About these data: all values are estimated by a machine-learned model of the named method and are neither calculated nor measured. Some random noise has been added.

Property: pair binding strength (energy by which the neutral pair lies below its separate neutral constituents); system: one Na atom in an interstitial position paired with the Zr_i defect at nearest-neighbour distance in θ-Al2O3; estimated HSE06 value: 0.1 eV.
The predicted neutral-state binding energy for the nearest-neighbour configuration of substitutional S on the N site and substitutional Cd on the Si site in β-Si3N4, using estimated HSE06, is 5.1 eV.
In the case of the Se_N substitutional defect in the first coordination shell of Co occupying one Ga site in GaN (remark: all defects neutral), the binding energy from estimated HSE06 is about 1.89 eV.
[estimated HSE06] The pairwise binding energy for the nearest-neighbour pair of the Cu adatom and Bi occupying one Se site in monolayer WSe2 (remark: all defects neutral) is about 1.4 eV.
The predicted neutral-pair binding energy (positive when the pair is more stable than its separate neutral parts) for the Hf interstitial as a nearest neighbour of Pt at a site normally held by Si in HfSiO4 (I41/amd), using estimated HSE06, is 9.99 eV.
The pair binding strength (energy by which the neutral pair lies below its separate neutral constituents) obtained with estimated HSE06 for the nearest-neighbour pair of P on the N sublattice and Br occupying one N site in cubic BN is 1.6 eV.
The complex binding energy (sum of the two neutral formation energies minus that of the neutral pair) obtained with estimated HSE06 for the nearest-neighbour configuration of the V_Ti defect and a single Cu atom replacing Sr in tetragonal SrTiO3 is about 1.54 eV.
For the defect-defect binding energy of the defect formed when the In vacancy captures the Cu_i defect in InGaAs2 (remark: all defects neutral), estimated HSE06 yields 2.73 eV.
Our estimated HSE06 estimate of the pair binding energy (energy of the isolated neutral defects minus that of the neutral pair) for the nearest-neighbour configuration of the Hf vacancy and Se substituting for O in Hf0.5Zr0.5O2 in hafnia's polar orthorhombic form, with Hf and Zr in alternate (001) planes is about 6.0 eV.
